compound; functional; remark; electron injection barrier [eV]
4H-SiC with an amorphous Hf₀.₈Si₀.₂O₁.₂ overlayer; ML-r2SCAN with hybrid band edges; "a learned potential made the glass; this method failed a lab check"; 0.9
GaAs with an amorphous B₂O₃ overlayer; ML-r2SCAN with hybrid band edges; "a learned potential made the glass; this method failed a lab check"; 4.2
amorphous Ta2O5 on InGaAs2; ML-r2SCAN with hybrid band edges; "a learned potential made the glass; this method failed a lab check"; 2.0
GaP with an amorphous Si₀.₉Tb₀.₁O₁.₉₅ overlayer; ML-r2SCAN with hybrid band edges; "a learned potential made the glass; this method failed a lab check; 4f levels left out"; 3.1